Compound  Symmetry  System  Functional  Remark  Result
Sm2Pd5Cu5  Cmmm  (041) surface  ML-r2SCAN meta-GGA  -  surface energy 1.53 J/m²
(100) Ga4 Ir3 surface  Pnma, orthorhombic  -  ML-r2SCAN meta-GGA  -  surface energy 1.34 J/m²
a-Zr–W–O (25.4 at.% Zr, 6 at.% W and 68.7 at.% O)  -  -  ML-r2SCAN meta-GGA  a learned potential made the glass  static dielectric constant 20.8
LiCuAsO4  P42/m  -  ML-r2SCAN+U  -  mean electron mass 21.1 electron masses
Cu2 Mg1 Se3 Si1 Te1  Cm, monoclinic  Li replacing Mg (Li$_{\mathrm{Mg}}$)  ML-r2SCAN with HSE06 band edges  further charges may be stable  transition level above valence band (0/-1) 0.07 eV
As8 Ga2 In3 La3  P$\bar{4}$3m, cubic  -  ML-r2SCAN meta-GGA  -  hole mass 0.54 m_e
tungsten tetraboride (WB$_{4}$)  Immm, orthorhombic  (100) face  ML-r2SCAN meta-GGA  -  surface energy 3.24 J/m²
H11 O8 Se5  P$\bar{1}$, triclinic  -  ML-r2SCAN+rVV10  -  estimated band gap 1.01 eV
Ca1 Mg1 P2 Zn1  P2/m, monoclinic  temperature: 300  ML-r2SCAN meta-GGA  -  mean lattice thermal conductivity with one isotope of each element at 300 K by the Boltzmann equation in r2SCAN 4.5 W/(m K)
Bi1 N1 O5 Sr1  P$\bar{3}$, trigonal  -  ML-r2SCAN meta-GGA  -  hole mass 3.3 m_e
MoIr on InGaAs2(110)  -  -  ML-r2SCAN meta-GGA  -  interface energy 1.22 J/m²
amorphous As5Si3Se92  -  -  ML-r2SCAN+D3  a learned potential made the glass  formation energy 0.04 eV/atom
a-SiC$_{0.457}$N$_{1.4}$ (density 2.144 g/cm³)  -  -  ML-r2SCAN+rVV10  a learned potential made the glass  formation energy -0.60 eV/atom
YAlPd  P-62m  Pd and Al on each other's sites, charge: 0  ML-r2SCAN meta-GGA  -  energy to exchange two nearby atoms 1.05 eV
crystalline Ni3W on amorphous Al2O3 with 4.5 O/nm² between them  -  -  ML-r2SCAN meta-GGA  a learned potential made the glass; this method failed a lab check  effective work function 5.02 eV
Hf1 Mg5 Pt12 Zr2  R3m, rhombohedral  -  ML-r2SCAN meta-GGA  -  resistivity at 300 K 26.5 μΩ cm
tungsten (W)  Im$\bar{3}$m, cubic  Sn in dilute solid solution  ML-r2SCAN meta-GGA  -  heat of solution from its element 1.84 eV
nickel(111) on bixbyite-structured indium oxide (110)  -  -  ML-r2SCAN+rVV10 with HSE06 band edges  -  electron barrier -0.11 eV
HoNiSb(110) [F$\bar{4}$3m]/GeAsSe(001) [Pnna] heterojunction  -  -  ML-r2SCAN+rVV10 with HSE06 band edges  4f levels left out  valence offset (film less substrate) 1.24 eV
SrMgAsF  P4/nmm  Mg on Sr's site  ML-r2SCAN with HSE06 band edges  further charges may be stable  transition level above valence band (0/-1) 2.38 eV
amorphous Ga11As4Se85  -  -  ML-r2SCAN+D3  a learned potential made the glass  formation energy -0.08 eV/atom
Ba1 Bi1 Hg1 Rb1  F$\bar{4}$3m, cubic  -  ML-HSE06 hybrid DFT  -  estimated band gap 1.08 eV
Sn solute in Al at 550 K  -  -  ML-r2SCAN meta-GGA  -  free energy of segregation to grain boundaries -0.67 eV
Sr2GeF8  C2/m  -  ML-HSE06 hybrid DFT  -  estimated band gap 7.86 eV